# A fitted model's guesses for materials that may not exist (not first-principles results)

When LiMn2FeO6 [Cm, no. 8] is calculated with ML-HSE06, on the structure from r2SCAN+U, the ion-clamped dielectric constant is 5.6.
We ran ML-r²SCAN on ScBO3 [P-31c, no. 163] and found that its ion-clamped dielectric constant is 3.7.
We ran ML-r²SCAN on SrCuCrSe2S [Cmcm, no. 63] and found that its ion-clamped dielectric constant is 9.
When Ca3YSi6SnBi3O19 [P3, no. 143] is calculated with ML-HSE06, the ion-clamped dielectric constant is 3.8.
We ran ML-HSE06 on Ba3MnO5 [P21] and found that its ion-clamped dielectric constant is 3.8.
When SrCdTaN3 [Cc] is calculated with ML-HSE06, the ion-clamped dielectric constant is 5.3.
When K2Ni3BSeS4 [P21] is calculated with ML-r²SCAN, the ion-clamped dielectric constant is 6.5.
We ran ML-r²SCAN on Ba3Mg21PN15 [P222, no. 16] and found that its ion-clamped dielectric constant is 5.8.